Estimated by a model fitted to DFT

Crystal & Method & Work of separation [J/m²] \\
\hline
film of I4/mmm diplatinum silicide (100) on Pm3̄m lanthanum hexaboride (111) & ML-estimated r2SCAN+rVV10 & 2.1 \\